Approximate values: calculated results with some random noise added.

Using approximate HSE, we find that the pairing energy (neutral pair from neutral constituents, isolated defects minus complex) for a W-for-In substitution next to an interstitial H atom (W_{In}–H_{i}) in c-In2O3 is about -0.6 eV.
Based on approximate HSE06 + SOC, the conduction band lineup (CdSe0.1875Te0.8125 measured from Cd0.9375Mg0.0625Te) for Cd0.9375Mg0.0625Te/CdSe0.1875Te0.8125 on CdTe(001) is estimated at -0.5 eV.
System: Ge substituting for Al, Ga or In at the In0.5Al0.5As/In0.5Ga0.5As(001) interface (1.44×10¹⁴ per cm²); functional: approximate HSE; ΔE_seg (In0.5Al0.5As bulk → interface): 0.0 eV.
What does approximate r2SCAN+rVV10 with HSE06 band edges give for the valence band lineup (Sb2Se3 measured from SrZnF4) of Sb2Se3(100) (Pnma) deposited on SrZnF4(001) (I41/a)? about 3.56 eV.
At the approximate HSE06 + SOC level, the conduction band lineup (GaAs0.625Sb0.375 measured from AlAs0.6875Sb0.3125) for AlSb0.3125As0.6875/GaSb0.375As0.625 on InP(001) is -0.5 eV.
Estimated metastable E_CBM - E(3−/2−) for a Zr-for-Si substitution next to a Si vacancy defect (ZrSi–VSi) in quartz (SiO2) (P3221, No. 154) (remark: Zr_Si–v_Si(-2) can rearrange into a lower defect; Zr_Si–v_Si(-2) may not be converged; Zr_Si–v_Si can rearrange into a lower defect) (approximate HSE): 1.66 eV.
The approximate HSE06 + SOC value of the conduction band lineup (GaAs measured from In0.0625Al0.0625Ga0.875As) for In0.0625Al0.0625Ga0.875As/GaAs on GaAs(001) is about 0.22 eV.
Note on Ir Σ9(221) GB + V_Ir (loose site): segregation energy normalized by the number of defects with approximate r2SCAN (VASP, on a learned potential's structure, cutoff ev: 450, mesh ang: 45) is about -0.99 eV.
For reference, the approximate r2SCAN+rVV10 with HSE06 band edges conduction band lineup (CH measured from AlOCl) for the 2D heterostructure CH/AlOCl is about 0.69 eV.
The short answer is that the approximate HSE06 + SOC valence band lineup (In0.6875Al0.3125As measured from InAs0.25P0.75) for In0.6875Al0.3125As/InAs0.25P0.75 on InP(001) is about 0.32 eV.
If you need the conduction band lineup (MoTeSe measured from Mo0.5W0.5Te2) for MoTeSe on Mo0.5W0.5Te2, approximate r2SCAN+rVV10 with HSE06 band edges gives -0.42 eV.
For a system consisting of KLaTe2(10-11) (R-3m) grown on LiTaO3(11-20) (R3c), the approximate r2SCAN+rVV10 separation work is 1.39 J m-2.
